Surrogate-model predictions

| Crystal | Symmetry | System | Functional | Remark | Result |
|---|---|---|---|---|---|
| silicon (Si) | - | carbon–vacancy pair moving on the silicon sublattice, q=0 | ML-estimated DFT (r2SCAN) | - | migration barrier 2.44 eV |
| tetragonal germania | - | indium-sulfur pair (In_Ge–S_O) | estimated hybrid DFT (HSE06) | - | binding energy (positive if they attract) (between neutral defects) 1.15 eV |
| 3C-silicon carbide | - | chromium–vacancy pair moving on the silicon sublattice, q=-2 | ML-estimated hybrid DFT (HSE06) | - | migration barrier 4.19 eV |
| aluminum nitride (AlN) | - | silver-vacancy pair (Ag_Al–V_Al) | estimated hybrid DFT (HSE06) | shallow levels aren't counted | transition level above valence band (-1/-2) 2.42 eV |
| ferroelectric orthorhombic hafnia | - | zirconium-lithium pair (Zr_Hf–Li_i) | ML-estimated hybrid DFT (HSE06) | - | binding energy (positive if they attract) (Zr_Hf(0) + Li_i(-1) → Zr_Hf–Li_i(-1)) 0.26 eV |
| tetragonal zirconium dioxide | - | chromium diffusing interstitially, q=+3 | ML-estimated DFT (r2SCAN) | - | migration barrier 2.47 eV |
| cuprite copper(I) oxide | - | antimony diffusing interstitially, q=+1 | ML-DFT (r2SCAN) | - | migration barrier 0.51 eV |
| monoclinic gallium(III) oxide | - | lithium-vacancy pair (Li_Ga–V_Ga) | ML-estimated hybrid DFT (HSE06) | - | binding energy (positive if they attract) (Li_Ga(-1) + v_Ga(+1) → Li_Ga–v_Ga(0)) 1.21 eV |
| hexagonal lanthana | - | carbon-carbon pair (C_O–C_i) | ML-hybrid DFT (HSE06) | shallow levels aren't counted | transition level below conduction band (0/-2) 1.39 eV |
| MgO | Fm-3m | B on Mg's site next to S on O's site | surrogate hybrid DFT (HSE06) | - | binding energy (positive if they attract) (between neutral defects) 1.5 eV |
| rutile titania | P42/mnm, tetragonal | beryllium-zirconium pair (Be_Ti–Zr_Ti) | surrogate hybrid DFT (HSE06) | shallow levels aren't counted | transition level above valence band (0/-2) 0.69 eV |
| diamond (carbon) | - | gold-lithium pair (Au_C–Li_i) | ML-hybrid DFT (HSE06) | shallow levels aren't counted | transition level above valence band (+1/0) 0.85 eV |
| 2H-WSe2 | P63/mmc | Cl on Se's site next to S on Se's site | ML-hybrid DFT (HSE06) | - | binding energy (positive if they attract) (Cl_Se(0) + S_Se(0) → Cl_Se–S_Se(0)) 0.06 eV |
| orthorhombic yttrium trifluoride | - | nitrogen diffusing interstitially, q=-1 | ML-DFT (r2SCAN) | - | migration barrier 0.8 eV |
| gallium(III) nitride (GaN) | - | chlorine-germanium pair (Cl_N–Ge_Ga) | estimated hybrid DFT (HSE06) | - | binding energy (positive if they attract) (Fermi level at the conduction band's bottom) 0.55 eV |
| θ-aluminum oxide | - | sodium-vacancy pair (Na_Al–V_O) | ML-hybrid DFT (HSE06) | shallow levels aren't counted | transition level above valence band (+1/0) 0.39 eV |
| bixbyite yttria | - | sulfur diffusing interstitially, q=-2 | estimated hybrid DFT (HSE06) | - | migration barrier 1.73 eV |
| zinc(II) oxide (ZnO) | - | chlorine-sodium pair (Cl_O–Na_i) | ML-hybrid DFT (HSE06) | - | binding energy (positive if they attract) (Cl_O(+1) + Na_i(+1) → Cl_O–Na_i(+2)) -0.43 eV |
| h-BN | - | complex of B-site Na and B-site Zn | ML-predicted hybrid DFT (HSE06) | - | binding energy (positive if they attract) (Na_B(0) + Zn_B(-1) → Na_B–Zn_B(-1)) 1.18 eV |
| ZnTe | F-43m | Sc migration by the vacancy mechanism, zinc-blende, on Zn's site, paired with a vacancy of Zn, charge -1 | estimated DFT (r2SCAN) | - | migration barrier 1.41 eV |
| wurtzite beryllia | - | nitrogen-vacancy pair (N_O–V_Be) | surrogate hybrid DFT (HSE06) | - | binding energy (positive if they attract) (N_O(+1) + v_Be(0) → N_O–v_Be(+1)) 3.9 eV |
| β-Si3N4 | P63/m | Re on Si's site next to Si on N's site | ML-predicted hybrid DFT (HSE06) | shallow levels aren't counted | transition level below conduction band (+2/+1) 3.95 eV |
| zinc-blende Si0.5Ge0.5 | - | nitrogen-antimony pair (N_Ge–Sb_Si), ordered alloy phase | ML-hybrid DFT (HSE06) | - | binding energy (positive if they attract) (N_Ge(-1) + Sb_Si(+1) → N_Ge–Sb_Si(0)) 1.29 eV |
| rutile stannic oxide | P42/mnm, tetragonal | lanthanum-niobium pair (La_Sn–Nb_Sn) | estimated hybrid DFT (HSE06) | - | binding energy (positive if they attract) (between neutral defects) 2.92 eV |